Please note that all values here are machine-learned estimates of the indicated method's results, not actual calculations or measurements. Some random noise has been added.

What does surrogate HSE06 give for the full dissociation energy (cost of separating the cluster into a vacancy and individual dopants, all neutral) of a dopant-vacancy complex of composition B2AlV in germanium? about 0.8 eV.
In the case of a single Ti interstitial added to the vacancy-centred P3V cluster in germanium, the attachment energy (one extra neutral interstitial joining a neutral cluster, positive if bound) from surrogate HSE06 is about 3.2 eV.
System: the Pt(111)/A-type sesquioxide-type La2O3(0001) stack with 1/3 ML of H between the layers (remark: this method failed a lab check: a work of adhesion's change between two substrates); functional: surrogate r2SCAN+rVV10; work of separation: 1.2 J/m2.
The surrogate HSE06 pair dissociation energy (energy needed to split the neutral pair into isolated neutral defects) for an interstitial Cl atom immediately neighbouring a single C interstitial in anatase TiO2 is 2.6 eV.
